Approximate values: calculated results with some random noise added.

Based on approximate HSE06, the (0/2-) thermodynamic transition level below the conduction band edge for Mg on Hf's site in HfO2 (Pca21) (remark: the host may rearrange around Mg_Hf(0)) is estimated at about 5.16 eV.
Note that the approximate HSE06 (-/2-) thermodynamic transition level below the conduction band edge for a substitutional silicon impurity at the boron site paired with a vacant boron site in BN (boron nitride) (F4̄3m) is 2.43 eV.
The approximate HSE06 data give the (-/3-) thermodynamic transition level below the conduction band edge for Ge on Zr's site next to La on Zr's site in monoclinic ZrO2 (P21/c) as about 1.53 eV.
Turning to substitutional bismuth paired with substitutional bismuth in silicon-I, the approximate HSE06 (+/0) thermodynamic transition level below the conduction band edge amounts to about 0.5 eV.
Within the approximate PBE0 approximation, the (2+/0) thermodynamic transition level below the conduction band edge for a substitutional tin impurity at the zinc site paired with a substitutional tin impurity at the zinc site in B4 zinc oxide (remark: at or just beyond a band edge in HSE06) takes the value about -0.6 eV.
Here the (2+/0) thermodynamic transition level below the conduction band edge for a vacant oxygen site in low quartz (silica) is given by approximate HSE06 as about 5.16 eV.
The approximate HSE06 prediction for the (2+/+) thermodynamic transition level below the conduction band edge of a substitutional magnesium impurity at the aluminum site paired with a substitutional nitrogen impurity at the oxygen site in rhombohedral lanthanum aluminate (R3̄c) (remark: Mg_Al–N_O(+1) has rearranged away from the named sites; the host may rearrange around Mg_Al–N_O(+1)) is about 3.84 eV.
The short answer is that the approximate HSE06 (2+/0) thermodynamic transition level below the conduction band edge for a vacant selenium site in cubic zinc selenide is 1.36 eV.
Next is a substitutional tin impurity at the hafnium site in monoclinic hafnium oxide, where approximate HSE06 puts the (+/0) thermodynamic transition level below the conduction band edge at about 5.73 eV.
Here the (+/0) thermodynamic transition level below the conduction band edge for a substitutional hafnium impurity at the zirconium site paired with a substitutional yttrium impurity at the zirconium site in baddeleyite (zirconia) is given by approximate HSE06 as 5.08 eV.
For a system consisting of substitutional phosphorus paired with substitutional phosphorus in diamond cubic silicon, the approximate HSE06 (2+/+) thermodynamic transition level below the conduction band edge is about 0.83 eV.
Our approximate HSE06 estimate of the (3-/5-) thermodynamic transition level below the conduction band edge for a vacant hafnium site paired with the hydrogen interstitial in zircon-type hafnium silicate (remark: v_Hf–H_i(-5) may not be converged) is about 0.72 eV.
The approximate HSE06 (+/-) thermodynamic transition level below the conduction band edge for substitutional carbon paired with the fluorine interstitial in silicon-I is about 0.3 eV.
In approximate HSE06, the (+/0) thermodynamic transition level below the conduction band edge associated with interstitial F in CaF2 (Fm-3m) (remark: the host may rearrange around F_i(+1)) is 9.07 eV.
The value we adopt for the approximate HSE06 (-/2-) thermodynamic transition level below the conduction band edge of a substitutional carbon impurity at the silicon site paired with a substitutional zirconium impurity at the silicon site in low quartz (silica) (remark: C_Si–Zr_Si(-2) has rearranged away from the named sites; the host may rearrange around C_Si–Zr_Si(-2)) is about 0.85 eV.
With exchange and correlation described by approximate HSE06, the (0/-) thermodynamic transition level below the conduction band edge for a substitutional zirconium impurity at the hafnium site paired with a substitutional zirconium impurity at the hafnium site in ferroelectric orthorhombic hafnium oxide is about 0.56 eV.
Turning to a substitutional magnesium impurity at the zirconium site paired with the hydrogen interstitial in monoclinic zirconia, the approximate HSE06 (-/3-) thermodynamic transition level below the conduction band edge amounts to about 0.94 eV.
Evaluating the (-/2-) thermodynamic transition level below the conduction band edge for a substitutional hafnium impurity at the aluminum site paired with a substitutional zirconium impurity at the aluminum site in 2H-aluminum nitride (remark: at or just beyond a band edge in HSE06) with approximate PBE0 gives 0.3 eV.
